Q: What does ML-r²SCAN give for Mg3Ti3Nb6Zn4Au2 (P4/mmm)?
A: The colour parameter L* is 81.5.

Q: What does ML-r²SCAN give for Ba2Pd6AuSi (P2/m)?
A: The colour parameter L* is 76.9.

Task: estimate the ML-r²SCAN result for ZrCa4P2 (P42/mnm).
Answer: colour parameter L* 62.9

Q: What does ML-r²SCAN give for Mn2Pd6B (Fm-3m)?
A: The colour parameter L* is 82.9.

Q: What does ML-r²SCAN give for Sr2BaAg9 (R-3m)?
A: The colour parameter L* is 89.2.

Task: estimate the ML-r²SCAN result for La2Cu3SbSn4 (P-4m2).
Answer: colour parameter L* 80.7

Task: estimate the ML-r²SCAN result for ScAsFe2 (Fm-3m).
Answer: colour parameter L* 77.3

Q: What does ML-r²SCAN give for Ac2RhAg2 (C2/m)?
A: The colour parameter L* is 76.3.

Task: estimate the ML-r²SCAN result for W2Pd2Cu (P4/mbm).
Answer: colour parameter L* 80.5

Task: estimate the ML-r²SCAN result for HfNiNbZn (I-4m2).
Answer: colour parameter L* 78.2

Task: estimate the ML-r²SCAN result for Mg2V10Al4C5 (P21/m).
Answer: colour parameter L* 75.1

Task: estimate the ML-r²SCAN result for Sr2TeAuN2 (Cm).
Answer: colour parameter L* 55.1

Task: estimate the ML-r²SCAN+rVV10 result for Sr2GeBiSb (P2_1/m).
Answer: colour parameter L* 69.4

Q: What does ML-r²SCAN give for W3TiIr2 (P4/mmm)?
A: The colour parameter L* is 80.5.

Q: What does ML-r²SCAN give for MnRuIrGa (F-43m)?
A: The colour parameter L* is 77.4.

Task: estimate the ML-r²SCAN result for Hf2Mn3Co (R-3m).
Answer: colour parameter L* 79.7